Estimated by a model fitted to DFT

crystal  method  remark  work of separation [J/m²]
tetragonal Ti5Se4 (100) on top of tetragonal Dy2O2Te (103)  ML-predicted r2SCAN+rVV10  this method failed a lab check: work of separation  0.9
Fm-3m Ir(100) on Pm-3m Cu3Au(111)  ML-predicted r2SCAN+rVV10  -  4.1
cubic Th (110) on top of tetragonal Nb3Si (100)  ML-predicted r2SCAN+rVV10  -  3.2
tetragonal MnAl (001) on top of cubic IrAs3 (100)  ML-predicted r2SCAN+rVV10  this method failed a lab check: work of separation  2.9
I-42d CuInS2(110) on Cmm2 V2MoO8(010)  ML-predicted r2SCAN+rVV10  -  0.7
cubic La (110) on top of hexagonal Mo2GaC (0001)  ML-predicted r2SCAN+rVV10  -  3.3
hexagonal Zr3Al3C5 (0001) on top of hexagonal Ni3N (10-11)  ML-predicted r2SCAN+rVV10  -  4.1
tetragonal Cu2ZnSiTe4 (110) on top of rhombohedral KLaS2 (10-14)  ML-predicted r2SCAN+rVV10  -  0.5
TiSi2 (010) (Fddd) on top of SnSe (010) (Cmcm)  ML-predicted r2SCAN+rVV10  this method failed a lab check: work of separation  1
Pm-3m K3OI(100) on P-421m BaSe3(001)  ML-predicted r2SCAN+rVV10  -  0.6
tetragonal Mo2N (100) on top of cubic Cs2TeBr6 (111)  ML-predicted r2SCAN+rVV10  this method failed a lab check: work of separation  0.9
orthorhombic SrSn (001) on top of orthorhombic ScSi (001)  ML-predicted r2SCAN+rVV10  -  1
P63/mmc Ti(0001) on R-3c Ga2O3(0001)  ML-predicted r2SCAN+rVV10  this method failed a lab check: work of separation  3.1
cubic ScRh3 (111) on top of TiSi2 (010) (Fddd)  ML-predicted r2SCAN+rVV10  -  4.3
Fm-3m Rh(100) on P-4m2 InGaAs2(100) [zincblende (110)]  ML-predicted r2SCAN+rVV10  this method failed a lab check: work of separation  3.2
cubic PdAs2 (111) on top of rhombohedral Bi2Te2S (0001)  ML-predicted r2SCAN+rVV10  this method failed a lab check: work of separation  0.8
hexagonal AuSn (10-10) on top of cubic Co (111)  ML-predicted r2SCAN+rVV10  -  2.3
hexagonal ZrNi3 (10-10) on top of rhombohedral CrBr3 (0001)  ML-predicted r2SCAN+rVV10  this method failed a lab check: work of separation  0.7
Mo-ended Mo3Si (110)–Pt (111) interface  ML-predicted r2SCAN+rVV10  this method has passed no lab check, and failed one on pairs that react  5
cubic Co (111) on top of rhombohedral PtCoO2 (0001)  ML-predicted r2SCAN+rVV10  -  5.6
monoclinic TiO (001) on top of hexagonal TaSi2 (0001)  ML-predicted r2SCAN+rVV10  -  2.9
Pm-3m PdCu3(110) on R-3c LaAlO3(10-14)  ML-predicted r2SCAN+rVV10  this method failed a lab check: work of separation  1.5
TaN (10-11) (P-62m) on top of hexagonal MoSe2 (0001)  ML-predicted r2SCAN+rVV10  this method failed a lab check: work of separation  0.6
P-62m Pt2Ge(10-10) on P63/mmc Ti(10-10)  ML-predicted r2SCAN+rVV10  -  5